amorphous Bi51W49 oxide was studied in ML-r2SCAN+rVV10 (remark: a learned potential made the glass), where its formation energy per atom equals -1.93 eV/atom.

a-Al0.45Zr0.33Hf0.22O1.775 was studied in ML-r2SCAN+rVV10 (remark: a learned potential made the glass), where its formation energy per atom equals -3.50 eV/atom.

Within ML-r2SCAN, amorphous Fe84B12Ge4 (remark: a learned potential made the glass) is found to have a formation energy per atom of 0.07 eV/atom.

Within ML-r2SCAN+rVV10, amorphous Ge39Zn37Mg24 oxide (remark: a learned potential made the glass) is found to have a formation energy per atom of -1.97 eV/atom.